Estimates from a network trained on simulations for known or invented materials (not simulated directly):

Formula & Functional & Remark & Electron barrier from the first layer into the second [eV] \\
\hline
KTaO₃/Ca₀.₅Pb₀.₅Hf₀.₅Ge₀.₅O₃ heterojunction on a (001) LaScO₃ substrate & an ML model of a dielectric-dependent hybrid + spin-orbit coupling & this method failed a lab check & 1.7 \\
β-Ga2O3/β-Al0.75In0.5Ga0.75O3 on β-Al0.75Ga1.25O3(−201) & an ML model of a dielectric-dependent hybrid + spin-orbit coupling & this method failed a lab check & 0.1 \\
BiAl₀.₅Sc₀.₅O₃/K₀.₅Na₀.₅TaO₃ heterojunction on a (001) K₀.₅Ag₀.₅Ta₀.₇₅Sb₀.₂₅O₃ substrate & an ML model of a dielectric-dependent hybrid + spin-orbit coupling & this method failed a lab check & -0.1 \\
β-Al₀.₅In₀.₅GaO₃/β-AlIn₀.₅Ga₀.₅O₃ heterojunction on a (010) β-Al₀.₅Ga₁.₅O₃ substrate & an ML model of a dielectric-dependent hybrid + spin-orbit coupling & this method failed a lab check & 0.1 \\
β-(Al₀.₆₂₅Ga₀.₃₇₅)₂O₃/β-AlScO₃ heterojunction on a (010) β-Al₀.₇₅In₀.₂₅GaO₃ substrate & an ML model of a dielectric-dependent hybrid + spin-orbit coupling & this method failed a lab check & 0.5 \\
PbSnO3/AgTa0.5Nb0.5O3 on SrTiO3(001) & an ML model of a dielectric-dependent hybrid + spin-orbit coupling & this method failed a lab check & -0.4 \\
KNbO3/AgSbO3 on Sr0.5Pb0.5HfO3(001) & an ML model of a dielectric-dependent hybrid + spin-orbit coupling & this method failed a lab check & -1.4 \\
NaNbO₃/Ba₀.₅Sr₀.₅TiO₃ heterojunction on a (001) BiAl₀.₇₅Lu₀.₂₅O₃ substrate & an ML model of a dielectric-dependent hybrid + spin-orbit coupling & this method failed a lab check & 0.2 \\